Machine-learning estimates, not calculations

monoclinic HfO2, cobalt interstitial paired with a Li_i interstitial; ML-estimated HSE06 (remark: shallow levels aren't counted); transition level above valence band (0/-2): 5.57 eV
4H-SiC, Cl on C's site next to Ti on Si's site; ML-HSE06; binding energy for E_F pinned at mid-gap: 1.2 eV
beta-Ga2O3 in C2/m, Mo_Ga-Na_i complex; ML-predicted HSE06 (remark: shallow levels aren't counted); +3/+2 transition level relative to the CBM (downward): 2.48 eV
HfSiO4 in I41/amd, Se on O's site next to Se on O's site; ML-estimated HSE06 (remark: shallow levels aren't counted); ε(+4/+3) − E_V: 0.71 eV
diamond, Ge_C-In_C pair; ML-HSE06; binding energy (attraction positive) for Ge_C(0) + In_C(+1) → Ge_C–In_C(+1): 0.86 eV
Y2O3 in Ia-3, interstitial Ge diffusion, bixbyite, charge -2; ML-predicted r2SCAN; diffusion barrier: 1.34 eV
alpha-Ge, nearest-neighbor pair of an antimony atom occupying a germanium site and magnesium at a germanium site; ML-HSE06; binding energy of the complex formed via Mg_Ge(-2) + Sb_Ge(+1) → Mg_Ge–Sb_Ge(-1): 0.81 eV
zinc-blende InP, Si at a site normally held by In in the first coordination shell of the Ga_P substitutional defect; ML-predicted HSE06; binding energy (attraction positive) for Ga_P(0) + Si_In(+1) → Ga_P–Si_In(+1): 0.57 eV